Within ML-r2SCAN, Ca2Pd3Zn [#166] is found to have a plasma frequency of 4.40 eV.